Estimates, from a fitted model

# ML-estimated elastic constant C44 [GPa]; ML-estimated Young's modulus [GPa]
cesium carbide CsC3 is 2.9 22.7
potassium thallium niobium fluoride K0.6Tl0.4NbF6 is 6.6 23.0
potassium copper bismuth nitride K2CuBiN6 is 14 41.0
cesium silver terbium chloride Cs2AgTbCl6 is 8 28.5
Fe0.2Al0.8 intermetallic is 73 171
GdAl intermetallic is 40 95
R-3c InCO3 is 38 104
Al0.76C0.04Co6.32W0.88 is 160 268
Sc0.75Eu0.25Cl3 is 9 30.7
GdCu6.15Ga5.85 is 55 150
Ca2ZrO4 is 79 182
SiMo is 140 333
Hf2Zn intermetallic is 80 148
Li4Sb2Ag2ZnCl14 is 8.0 21.0
HoGe2Co3C is 65 188
Pr4SiC is 23 73